Inset: ZrVH6; ML-estimated volume per atom V₀ = 7.75 Å³.

Inset: BaF7GaNi; ML-estimated volume per atom V₀ = 12.73 Å³.

Inset: ErPtSi2; ML-estimated volume per atom V₀ = 17.42 Å³.

Inset: Ba2CaCu1.99Ni0.01HgO6; ML-estimated volume per atom V₀ = 15.88 Å³.